Estimated by a model fitted to DFT

| crystal | method | remark | result |
|---|---|---|---|
| Pm-3m BaNbO3(100) on C2/m Al2O3(100) | estimated r²SCAN+rVV10 | this method failed a lab check: work of separation | separation work 1.89 J/m2 |
| P6$_{3}$/mmc Ru(10$\bar{1}$0) grown on C2/m NbAs$_{2}$(20$\bar{1}$) | estimated r²SCAN+rVV10 | - | separation work 3.89 J/m2 |
| P6$_{3}$/mmc V$_{2}$AlC(0001) grown on Cmcm VB(010) | estimated r²SCAN+rVV10 | - | separation work 6.04 J/m2 |
| Fm$\bar{3}$m ScB$_{12}$(110) grown on P6$_{3}$/mmc WB$_{2}$(0001) | estimated r²SCAN+rVV10 | - | separation work 6.09 J/m2 |
| Im$\bar{3}$m Ta(110) grown on Immm LiC(101) | estimated r²SCAN+rVV10 | this method failed a lab check: work of separation | separation work 3.11 J/m2 |
| Fd-3m PrMg2(100) on P63/mmc VP(10-10) | estimated r²SCAN+rVV10 | - | separation work 2.64 J/m2 |
| Pm-3m VIr3(110) on R3c BiAlO3(11-20) | estimated r²SCAN+rVV10 | this method failed a lab check: work of separation | separation work 3.31 J/m2 |
| Im$\bar{3}$m W(100) grown on F$\bar{4}$3m ZnS(110) | estimated r²SCAN+rVV10 | this method failed a lab check: work of separation | separation work 2.46 J/m2 |
| R$\bar{3}$m KPrS$_{2}$(10$\bar{1}$4) grown on P4$_{2}$/mnm GeO$_{2}$(100) | estimated r²SCAN+rVV10 | - | separation work 0.68 J/m2 |
| Fm$\bar{3}$m TiC(100) grown on P6$_{3}$/mmc LiO(10$\bar{1}$0) | estimated r²SCAN+rVV10 | this method failed a lab check: work of separation | separation work 1.05 J/m2 |
| Pm$\bar{3}$m CoGa(110) grown on I4$_{1}$md TaP(001) | estimated r²SCAN+rVV10 | - | separation work 4.34 J/m2 |
| P4$_{2}$/mnm MnF$_{2}$(100) grown on P2$_{1}$2$_{1}$2$_{1}$ Ag$_{2}$GeO$_{3}$(011) | estimated r²SCAN+rVV10 | - | separation work 0.73 J/m2 |
| Be(0001) in contact with Re-terminated ReB$_{2}$(0001) (rhenium diboride type) | estimated r²SCAN+rVV10 | this method has passed no lab check, and failed one on pairs that react | ideal work of separation (W$_{sep}$) 4.99 J/m2 |
| Cmcm ScSi(010) grown on R3m Sb$_{2}$TeSe$_{2}$(0001) | estimated r²SCAN+rVV10 | this method failed a lab check: work of separation | separation work 1.04 J/m2 |
| P$\bar{3}$m1 Ag$_{2}$F(01$\bar{1}$1) grown on P$\bar{4}$m2 AlGaAs$_{2}$(100) [zincblende (110)] | estimated r²SCAN+rVV10 | this method failed a lab check: work of separation | separation work 1.47 J/m2 |
| Bi(0001) in contact with SrSnO$_{3}$(001) (orthorhombic perovskite type) | estimated r²SCAN+rVV10 | this method failed a lab check: a work of adhesion's change between two substrates | ideal work of separation (W$_{sep}$) 0.58 J/m2 |
| P$\bar{6}$m2 WC(10$\bar{1}$0) grown on P6/mmm LaCu$_{2}$(10$\bar{1}$0) | estimated r²SCAN+rVV10 | - | separation work 3.8 J/m2 |
| R-3m LiPb(01-12) on Fd-3m YPt2(110) | estimated r²SCAN+rVV10 | - | separation work 2.02 J/m2 |
| P$\bar{6}$2m Pd$_{2}$Si(0001) grown on P3$_{1}$21 GeO$_{2}$(10$\bar{1}$0) | estimated r²SCAN+rVV10 | this method failed a lab check: work of separation | separation work 2.4 J/m2 |
| Pnma Cr$_{3}$C(001) grown on P4/mbm RbAlF$_{4}$(100) | estimated r²SCAN+rVV10 | this method failed a lab check: work of separation | separation work 1.07 J/m2 |
| Al(001) on C-ended W2C(110) (ζ-Fe2N structure) | estimated r²SCAN+rVV10 | this method has passed no lab check, and failed one on pairs that react | ideal work of separation (W$_{sep}$) 2.68 J/m2 |
| Fd$\bar{3}$m HfMo$_{2}$(111) grown on P4$_{2}$/mnm MgF$_{2}$(101) | estimated r²SCAN+rVV10 | this method failed a lab check: work of separation | separation work 1.22 J/m2 |
| NiAl(110) in contact with Hf-terminated SrHfO$_{3}$(010) (orthorhombic perovskite type) | estimated r²SCAN+rVV10 | this method failed a lab check: a work of adhesion's change between two substrates | ideal work of separation (W$_{sep}$) 1.3 J/m2 |
| P-6m2 MoC(10-10) on Fm-3m ZrN(100) | estimated r²SCAN+rVV10 | - | separation work 3.16 J/m2 |